Estimates, from a fitted model

ML-estimated band gap [electronvolts]
Rb0.26Cs1.74LiNbS4, 3.0
CuGdOS, 2.9
HgSnGeSe4, 1.5
LaSAsSeO, 1.5
hafnium titanium sulfide Hf0.89Ti0.11S3, 1.8
K2AgSbSe4, 1.6
lanthanum ytterbium manganese oxide La0.8Yb0.2MnO3 (Pnma), 1.3
Sr11ZnB2Mo6O27, 1.9
ZnHg3(SeH2)2, 1.8
AgCoPSe4, 1.5
Sr3Bi0.86Sb0.2N0.97O0.05, 0.9
mercury cadmium iodide Hg0.4Cd0.6I2, 2.9
Co2La2S2O3, 1.5
neodymium gold oxide Nd1.94Au0.06O3, 4.1
P21/c K2Te0.25Se0.75S3, 2.2
Ga4HPd2.4Cl3.6, 2.4